trigonal CsRb<sub>2</sub>AlNb<sub>2</sub>O<sub>8</sub> (P-3m1, #164) by ML-r²SCAN => predicted bandgap 5.1 eV
thio-LISICON Li<sub>4</sub>GeS<sub>4</sub> by ML-r²SCAN => formation energy per atom -1.2 eV atom⁻¹